These calculated values have been blurred a little, so none is exact.

As for a defect pair of an As vacancy and Ga-site Si in ZB GaAs (remark: Si_Ga–v_As can rearrange into a lower defect; v_As can rearrange into a lower defect), the Eb (positive = bound) for neutral defects with approximate DFT-HSE06 comes out at 1.19 eV.
The Eb (positive = bound) for neutral defects obtained with approximate DFT-HSE06 for C on N's site next to S on N's site in wurtzite AlN (P63mc) is about 3.91 eV.
Q: What is the approximate DFT-HSE06 Eb (positive = bound) for neutral defects for a defect pair of Ga-site Si and O-site S in monoclinic Ga₂O₃? A: about -0.95 eV.
Evaluating the Eb (positive = bound) for neutral defects for a defect pair of interstitial F and Ga-site Be in wurtzite GaN (remark: Be_Ga–F_i can rearrange into a lower defect; F_i can rearrange into a lower defect) with approximate DFT-HSE06 gives about 1.86 eV.
Note that the approximate DFT-HSE06 Eb (positive = bound) for neutral defects for Cl on S's site next to Re on W's site in 2H-WS2 (P63/mmc) (remark: the donor level of Re_W is probably too deep) is about 0.82 eV.
For reference, the approximate DFT-HSE06 Eb (positive = bound) for neutral defects for a defect pair of an O vacancy and Hf-site Mg in HfZrO₄ (Pc, No. 7, ordered alloy phase) (remark: the host may rearrange around Mg_Hf(0)) is about 6.9 eV.
